Surrogate-model predictions for materials that may not exist (not calculations)

| Compound | Symmetry | Theory | ΔHf [eV/atom] |
|---|---|---|---|
| Ba2Y18In18Ga3Sn | R3 | ML-DFT-r2SCAN | -0.61 |